Machine-learning estimates for known or invented materials (not simulated directly)

ML-r2SCAN run on Ca2Zr3C2O3 in R-3m finished: ΔHf = -2.25 eV/atom